Predictions of a model fitted to DFT for known or invented materials (not simulated directly).

ML-r2SCAN meta-GGA run on RbHAs2O6 [P21/c] finished: estimated least direct gap slope with log volume = -2.19 eV
ML-r2SCAN shifted to the HSE06 gap run on CsY(PbO3)2 [C2/c] finished: birefringence at long wavelengths = 0.085